Estimated by a model fitted to DFT

surrogate HSE06 predicts that Cl on F's site next to Ga on F's site in CaF2 (space group Fm-3m) (remark: shallow levels aren't counted) has a (+6/+5) charge transition level above the VBM of 0.36 eV.